DyMn4Nb2Ga17Bi5 (space group Imm2) was studied in ML-r2SCAN, where its E equals 97 GPa.

VNb4W3 (space group I4/mcm) was studied in ML-r2SCAN, where its E equals 168 GPa.